Calculated results with some random noise added

{"formula": "tetragonal SrTiO3", "sg": "I4/mcm", "case": "Br_i migration, charge state -1", "xc": "approximate HSE06", "remark": "r2SCAN's barrier changed by +0.34 eV from the smaller supercell to the larger, so it may not be converged in the cell's size", "migration barrier in all three dimensions [eV]": 1.71}
{"formula": "β-Ga2O3", "sg": "C2/m", "case": "Ge_i migration, charge state +4", "xc": "approximate r2SCAN", "remark": "In r2SCAN a form with the displaced host atom further from the guest, or the host further rearranged, lies up to 0.1 eV below the lowest compact form", "ΔE_m ([0 0 1] direction) [eV]": 1.14}
{"formula": "ZB InP", "case": "In-site Zn neighboring a P-on-In antisite", "xc": "approximate HSE06", "trap depth E_c − E_t (0/-1) [eV]": 0.68}
{"formula": "diamond cubic Si", "sg": "Fd-3m", "case": "vacancy of Si next to interstitial Li", "xc": "approximate HSE06", "remark": "the atom fills the vacancy", "trap level E_t − E_v (+1/0) [eV]": 0.11}
{"formula": "wurtzite GaN", "sg": "P63mc", "case": "interstitial F atom neighboring Ga-site Sn", "xc": "approximate HSE06", "remark": "F_i can rearrange into a lower defect", "binding energy (neutral defects, positive = bound) [eV]": 3.68}
{"formula": "o-HfO2", "sg": "Pca21", "case": "O-site N neighboring O-site N", "xc": "approximate HSE06", "trap level E_t − E_v (+3/+2) [eV]": 1.99}
{"formula": "zinc-blende GaAs", "sg": "F-43m", "case": "Sn on Ga's site next to a vacancy of Ga", "xc": "approximate HSE06", "remark": "Sn_Ga–v_Ga can rearrange into a lower defect; v_Ga can rearrange into a lower defect", "binding energy (E_F at midgap, positive = bound) [eV]": 0.37}
{"formula": "quartz (SiO2)", "sg": "P3221", "case": "Si-site Sn neighboring O-site F", "xc": "approximate HSE06", "trap level E_t − E_v (+1/0) [eV]": 3.94}
{"formula": "θ-Al2O3", "sg": "C2/m", "case": "migration of the Si_Al–V_Al pair, charge state -2", "xc": "approximate r2SCAN", "ΔE_m ([0 1 0] direction) [eV]": 3.45}
{"formula": "4H-SiC", "sg": "P63mc", "case": "As on Si's site next to Si on C's site", "xc": "approximate HSE06", "remark": "As_Si–Si_C(+1) can rearrange into a lower defect; As_Si–Si_C can rearrange into a lower defect", "binding energy (E_F at the VBM, positive = bound) [eV]": 0.55}
{"formula": "diamond-cubic Ge", "sg": "Fd-3m", "case": "interstitial H atom neighboring the vacancy", "xc": "approximate HSE06", "binding energy ((V_Ge–H_i) (q = 0) formed from V_Ge (q = -1) + H_i (q = +1), positive = bound) [eV]": 1.68}
{"formula": "monoclinic ZrO2", "sg": "P21/c", "case": "Au_i migration, charge state +3", "xc": "approximate r2SCAN", "(1 0 0) in-plane migration barrier [eV]": 3.33}
{"formula": "B4 ZnO", "case": "Zn-site Ga neighboring Zn-site Cu", "xc": "approximate HSE06", "binding energy (neutral defects, positive = bound) [eV]": -0.09}
{"formula": "2H-WSe2", "sg": "P63/mmc", "case": "Cl on Se's site next to a vacancy of Se", "xc": "approximate HSE06", "binding energy ((Cl_Se–V_Se) (q = -1) formed from Cl_Se (q = 0) + V_Se (q = -1), positive = bound) [eV]": 0.73}
{"formula": "rhombohedral LaAlO3", "sg": "R-3c", "case": "La-site Sr neighboring La-site Sr", "xc": "approximate HSE06", "remark": "the host may rearrange around Sr_La–Sr_La(+1)", "trap level E_t − E_v (+1/0) [eV]": -0.08}
{"formula": "CdTe", "sg": "F-43m", "case": "As migration by the interstitial mechanism, zinc-blende, charge -1", "xc": "approximate r2SCAN", "migration barrier in all three dimensions [eV]": 1.05}